| compound | space group | theory | elastic anisotropy index Aᵁ |
|---|---|---|---|
| Ca3CdGe5O14 | P321 | ML-DFT-r2SCAN | 1.03 |
| monoclinic B3 Cs1 Se5 | P2_1/c, #14 | ML-r2SCAN+rVV10 | 2.14 |
| rhombohedral Al2 Co4 Mn1 | R-3m, #166 | ML-DFT-r2SCAN | 1.26 |
| tetragonal ordered Sr1.2Ca0.8Ga4Cu3Au | P4mm, #99 | ML-DFT-r2SCAN | 0.46 |